Estimated by a model fitted to DFT

compound & case & method & binding energy (neutral pair from neutral constituents, > 0 is attractive) [eV] \\
\hline
baddeleyite-type HfO$_2$ & C-H pair (C$_{\mathrm{i}}$–H$_{\mathrm{i}}$) & ML-estimated HSE06 hybrid DFT & 3.05 \\